# Neural-network predictions for possibly hypothetical materials (not simulated directly)

When the PbO(001) (litharge structure)–Pb(001) interface is calculated with ML-r²SCAN+rVV10 (remark: this method failed a lab check), the W_sep is 0.30 J m⁻².
When the Sr-ended SrHfO3(010) (orthorhombic perovskite structure)–Pd(001) interface is calculated with ML-r²SCAN+rVV10 (remark: this method failed a lab check), the W_sep is 1.25 J m⁻².
We ran ML-r²SCAN+rVV10 on CuAu(101) on LaGaO3(010) (orthorhombic perovskite structure) (remark: this method failed a lab check) and found that its W_sep is 1.67 J m⁻².
When the TaSi2(11−21) (C40 structure)–Sb(0001) interface is calculated with ML-r²SCAN+rVV10 (remark: this method failed a lab check), the W_sep is 1.14 J m⁻².
When Ni(111) on B-ended TiB2(0001) (aluminium diboride structure) is calculated with ML-r²SCAN+rVV10 (remark: this method failed a lab check), the W_sep is 5.13 J m⁻².
We ran ML-r²SCAN+rVV10 on Os(0001) on Sn-ended CaSnO3(010) (orthorhombic perovskite structure) (remark: this method failed a lab check) and found that its W_sep is 2.44 J m⁻².
We ran ML-r²SCAN+rVV10 on Pb(111) on TaN(001) (rock salt structure) (remark: this method failed a lab check) and found that its W_sep is 1.30 J m⁻².
We ran ML-r²SCAN+rVV10 on the Nb-ended Nb2AlC(0001) (211 MAX structure)–Cd(0001) interface (remark: this method failed a lab check) and found that its W_sep is 2.96 J m⁻².
When Cu(111) on PbF2(110) (fluorite structure) is calculated with ML-r²SCAN+rVV10 (remark: this method failed a lab check), the W_sep is 0.53 J m⁻².
We ran ML-r²SCAN+rVV10 on the SnO2-ended BaSnO3(001) (cubic perovskite structure)–CuPd(110) interface (remark: this method failed a lab check) and found that its W_sep is 1.73 J m⁻².
We ran ML-r²SCAN+rVV10 on Pd(001) on SrO-ended SrTiO3(001) (cubic perovskite structure) (remark: this method failed a lab check) and found that its W_sep is 1.14 J m⁻².
We ran ML-r²SCAN+rVV10 on the Sn-ended Ti2SnC(0001) (211 MAX structure)–Zr(0001) interface (remark: this method failed a lab check) and found that its W_sep is 3.40 J m⁻².
When the Ta-ended TaN(10−12) (tungsten carbide structure)–La(111) interface is calculated with ML-r²SCAN+rVV10 (remark: this method failed a lab check), the W_sep is 3.02 J m⁻².
When the HfN(001) (rock salt structure)–Ru(0001) interface is calculated with ML-r²SCAN+rVV10 (remark: this method failed a lab check), the W_sep is 3.95 J m⁻².
When the RuB2(210) (ruthenium diboride structure)–Rh(001) interface is calculated with ML-r²SCAN+rVV10 (remark: this method failed a lab check), the W_sep is 4.48 J m⁻².
We ran ML-r²SCAN+rVV10 on the VB(111) (CrB structure)–Ca(111) interface (remark: this method failed a lab check) and found that its W_sep is 2.34 J m⁻².
When Ga(010) on BN(0001) (layered boron nitride structure) is calculated with ML-r²SCAN+rVV10 (remark: this method failed a lab check), the W_sep is 0.28 J m⁻².
We ran ML-r²SCAN+rVV10 on the MoSi-ended Mo3Si(001) (A15 structure)–Re(0001) interface (remark: this method failed a lab check) and found that its W_sep is 4.65 J m⁻².
We ran ML-r²SCAN+rVV10 on the PbWO4(001) (scheelite structure)–TiAl(101) interface (remark: this method failed a lab check) and found that its W_sep is 1.49 J m⁻².
When Ru(0001) on N-ended Ta2N(−12−11) (ε-Fe2N structure) is calculated with ML-r²SCAN+rVV10 (remark: this method failed a lab check), the W_sep is 4.18 J m⁻².
When the MgO(110) (rock salt structure)–Ta(110) interface is calculated with ML-r²SCAN+rVV10 (remark: this method failed a lab check), the W_sep is 2.43 J m⁻².
When Ni(001) on B-ended Mo2B(001) (CuAl2 structure) is calculated with ML-r²SCAN+rVV10 (remark: this method failed a lab check), the W_sep is 4.93 J m⁻².
When the N-ended TaN(0001) (tungsten carbide structure)–Rh(111) interface is calculated with ML-r²SCAN+rVV10 (remark: this method failed a lab check), the W_sep is 3.37 J m⁻².
When the Zr-ended ZrB2(0001) (aluminium diboride structure)–Pt3Sn(111) interface is calculated with ML-r²SCAN+rVV10 (remark: this method failed a lab check), the W_sep is 4.94 J m⁻².
When the TiC(110) (rock salt structure)–Tl(0001) interface is calculated with ML-r²SCAN+rVV10 (remark: this method failed a lab check), the W_sep is 1.89 J m⁻².
When Sc(0001) on TiO2(100) (rutile structure) is calculated with ML-r²SCAN+rVV10 (remark: this method failed a lab check), the W_sep is 3.16 J m⁻².
When Ir(111) on Y2O3(110) (bixbyite structure) is calculated with ML-r²SCAN+rVV10 (remark: this method failed a lab check), the W_sep is 1.52 J m⁻².
When the SrO-ended SrTiO3(001) (cubic perovskite structure)–Al(111) interface is calculated with ML-r²SCAN+rVV10 (remark: this method failed a lab check), the W_sep is 0.92 J m⁻².
We ran ML-r²SCAN+rVV10 on the IrO2(101) (rutile structure)–W(110) interface (remark: this method failed a lab check) and found that its W_sep is 4.66 J m⁻².
We ran ML-r²SCAN+rVV10 on the MgTiO3(10−14) (ilmenite structure)–NiAl(110) interface (remark: this method failed a lab check) and found that its W_sep is 0.97 J m⁻².
When the GaPO4(01−12) (berlinite structure)–TiN(001) interface is calculated with ML-r²SCAN+rVV10 (remark: this method failed a lab check), the W_sep is 1.22 J m⁻².
When Tl(0001) on SnO2(100) (rutile structure) is calculated with ML-r²SCAN+rVV10 (remark: this method failed a lab check), the W_sep is 0.78 J m⁻².